Estimates, from a fitted model

For each compound: ML-estimated lattice constant c [Angstrom]; ML-estimated bulk modulus [gigapascals]; ML-estimated Debye temperature θ_D [K]; ML-estimated average volume per atom [Å³ per atom]
trigonal CsPt3Te2 (P-3m1, trigonal), 6.72, 35.7, 132, 27
rhombohedral Co3Ge2S2 (R-3m, rhombohedral), 12.63, 118, 406, 13.8
rhombohedral Co3Sn2SeO (R-3m, rhombohedral), 16.42, 113, 301, 15.0
hexagonal Zn0.98Cr0.02S (P63mc, hexagonal), 7.38, 77, 339, 19.8
tetragonal NdSn2Ru2 (I4/mmm, tetragonal), 11.45, 109, 251, 21
hexagonal YSi1.7Ge0.3 (P6/mmm, hexagonal), 7.11, 87, 378, 18.9
Fe7W (P-6m2), 3.854, 186, 438, 12.0
Ho1.95Lu0.05Ni0.95Si2.95 (P6/mmm), 5.38, 105, 402, 18.1
hexagonal YPd3Al2 (P6/mmm, hexagonal), 4.723, 133, 344, 17.0
TbAl2Zn2 (I4/mmm), 10.90, 79, 378, 18.6
trigonal K3AgS2O8 (P-3m1, trigonal), 9.41, 36.7, 285, 14.9
trigonal SrCr2O6 (P-31m, trigonal), 5.25, 86, 404, 13.4
ZnRu6P4 (P-6m2), 3.941, 223, 384, 13.3
hexagonal Zr5FeSb3 (P63/mcm, hexagonal), 4.463, 119, 312, 21
trigonal Ca6Ge2H6O13 (P3, trigonal), 6.29, 59, 435, 12.1
hexagonal Lu10Ni2.86Al1.14 (P63/mmc, hexagonal), 7.33, 64, 197, 24
tetragonal ErPd2Pt5 (I4/mmm, tetragonal), 9.07, 216, 258, 15.8
BaDyCu4O7 (P31c), 10.23, 102, 347, 13.0
hexagonal DyAu2Bi (P63/mmc, hexagonal), 9.11, 88, 148, 23
trigonal PrCr3Bi2 (P-3m1, trigonal), 6.03, 65, 212, 22
Cs4Mo21Se24 (R-3), 10.01, 31.1, 178, 24
Tl2CrN5O15 (P3221), 9.51, 19.7, 209, 14.1
tetragonal MnRu2S6 (P42/mnm, tetragonal), 7.12, 137, 444, 15.6
hexagonal ZrRe1.96Mn0.04 (P63/mmc, hexagonal), 9.61, 264, 298, 17.2